Approximate values: calculated results with some random noise added.

[approximate DFT-r2SCAN] The ΔE relative to the closest pair (lowest found, q = 0, d = 5.23 Å) for Hf on Y's site next to N on O's site in cubic Y2O3 (Ia-3) is 0.5 eV.
For reference, the approximate DFT-r2SCAN ΔE relative to the closest pair (lowest found, q = +2, d = 3.85 Å) for a pair made of arsenic at a substitutional site and arsenic at a substitutional site in diamond cubic silicon (Fd$\bar{3}$m, cubic) is -0.45 eV.
With exchange and correlation described by approximate DFT-r2SCAN, the ΔE relative to the closest pair (lowest found, q = 0, d = 4.4 Å) for a pair made of phosphorus substituting for silicon and boron substituting for carbon in 4H-silicon carbide is about 0.8 eV.
Estimated ΔE relative to the closest pair (lowest found, q = 0, d = 3.82 Å) for F on O's site next to N on O's site in rutile GeO2 (P42/mnm) (approximate DFT-r2SCAN): 0.19 eV.
Turning to a pair made of antimony substituting for tin and nitrogen substituting for oxygen in tetragonal rutile stannic oxide, the approximate DFT-r2SCAN ΔE relative to the closest pair (lowest found, q = 0, d = 4.83 Å) amounts to about 0.3 eV.
Estimated ΔE relative to the closest pair (lowest found, q = +2, d = 4.0 Å) for F on O's site next to Ge on Y's site in cubic Y2O3 (Ia-3) (approximate DFT-r2SCAN): about 0.34 eV.
Approximate DFT-r2SCAN ΔE relative to the closest pair (lowest found, q = 0, d = 3.64 Å) for a pair made of nitrogen substituting for oxygen and gallium substituting for magnesium in B1 magnesia: about 0.7 eV.
When a vacancy of Ga next to a vacancy of N in wurtzite GaN (P63mc) is treated with approximate DFT-r2SCAN, the ΔE relative to the closest pair (lowest found, q = 0, d = 3.23 Å) is 1.42 eV.
If you need the ΔE relative to the closest pair (lowest found, q = -1, d = 4.54 Å) for Al on Hf's site next to Zr on Hf's site in monoclinic HfO2 (P21/c), approximate DFT-r2SCAN gives about 0.1 eV.
Next is a pair made of a silicon-on-hafnium antisite and boron substituting for silicon in hafnon (hafnium orthosilicate), where approximate DFT-r2SCAN puts the ΔE relative to the closest pair (lowest found, q = -1, d = 4.65 Å) at about 1.15 eV.
